Surrogate-model predictions

formula & symmetry & system & theory & migration barrier [eV] \\
\hline
monoclinic hafnia & - & Be–vacancy pair moving on the Hf sublattice, q=-6 & ML-predicted HSE06 & 1.89 \\
SiC & F-43m & W migration by the interstitial mechanism, 3C, charge +2 & ML-HSE06 & 2.18 \\
TiC & Fm-3m & Br migration by the vacancy mechanism, rock-salt, on Ti's site, paired with a vacancy of Ti & estimated r2SCAN & 4.72 \\
AlN & P63mc & Cl migration by the vacancy mechanism, wurtzite, on N's site, paired with a vacancy of N, charge +3 & ML-predicted r2SCAN & 4.57 \\
zinc(II) oxide & - & Ni hopping between interstitial positions, q=+1 & surrogate HSE06 & 0.42 \\
corundum aluminum oxide & - & Se–vacancy pair moving on the O sublattice, q=+2 & ML-HSE06 & 2.67 \\
bixbyite scandia & - & C hopping between interstitial positions, q=+2 & ML-predicted HSE06 & 1.76 \\
rutile titania & - & Ta hopping between interstitial positions, q=+2 & ML-predicted r2SCAN & 1.81 \\
zinc telluride & - & As–vacancy pair moving on the Zn sublattice, q=+1 & estimated HSE06 & 1.98 \\
tetragonal zirconium dioxide & - & Cr hopping between interstitial positions, q=+3 & estimated r2SCAN & 2.23 \\
WC-type tantalum mononitride & - & Ca–vacancy pair moving on the N sublattice & ML-predicted r2SCAN & 4.78 \\
zircon-type hafnium orthosilicate & - & As hopping between interstitial positions, q=+5 & estimated HSE06 & 1.64 \\
tetragonal stannous oxide & - & vanadium hopping between interstitial positions, q=+3 & ML-predicted HSE06 & 0.99 \\
gallium(III) phosphide & - & Re–vacancy pair moving on the Ga sublattice, q=+1 & estimated r2SCAN & 2.46 \\
zincblende zinc sulphide & - & Y–vacancy pair moving on the Zn sublattice, q=-1 & surrogate HSE06 & 1.65 \\
gallium(III) nitride & - & O hopping between interstitial positions, q=+2 & estimated r2SCAN & 1.98 \\